| Formula | Symmetry | System | Functional | Result |
|---|---|---|---|---|
| Ba2CaGa | P4/mmm, #123 | (112) surface plane | ML-RPBE | adsorption energy of OH by RPBE -1.95 eV |
| Zr9Sn6N4O5 | P3m1 | (0001) surface | ML-r2SCAN | adsorption energy of S by r2SCAN -0.12 eV |